Please note that all values here are machine-learned estimates of the indicated method's results, not actual calculations or measurements. Some random noise has been added.

For one S atom in place of a host Si atom at the interface between WB<sub>2</sub> and Si(111) (remark: an idealized interface), the ML-predicted r2SCAN segregation energy (energy change on moving the dopant from inside the semiconductor to its most stable interface site) is -2.70 eV.
System: the La<sub>0.6</sub>Sc<sub>0.4</sub>O<sub>1.5</sub>/SiGe(001) heterointerface hosting an extra Li atom between lattice sites (remark: an idealized interface; a learned potential made the glass); functional: ML-predicted r2SCAN; best-site segregation energy (interface minus semiconductor interior): about -1.35 eV.
The ML-predicted r2SCAN value of the segregation energy (best interface site versus semiconductor bulk, negative values favour pile-up) for Mg at a site normally held by Si at the interface between PtGe<sub>2</sub> and Si(001) (remark: an idealized interface) is about -3.2 eV.
Here the segregation energy (minimum dopant energy over interface sites minus its energy within the semiconductor) for a single Be atom replacing Si sitting between the CaSi film and the Si(110) surface (remark: an idealized interface) is given by ML-predicted r2SCAN as about -1.6 eV.
